Estimates, from a fitted model

# ML-estimated melting point [kelvins]; ML-estimated highest zone-centre phonon frequency [cm⁻¹]; ML-estimated Youngs modulus [GPa]
Be3V2O8, 1390, 1085, 150
Y2Se3, 1883, 224, 66
F6MgPt, 952, 630, 66
C6H18SSn2, 326, 3172, 12
La2Se, 1884, 146, 72
AuCo2Ti, 1634, 255, 220
Os8In9Dy26, 1464, 194, 90
EuHf3 (Pm-3m), 1828, 136, 90
Na2GeS3, 928, 437, 31
K9GeO6, 1022, 529, 38
Hf11In10, 1846, 180, 150
TaI2 (P6/mmm), 1153, 217, 31
Ge3Ru, 1297, 289, 180
Fe3I4Cl2, 813, 289, 26
F, 78.0, 1108, 9
NiIn2, 1048, 191, 100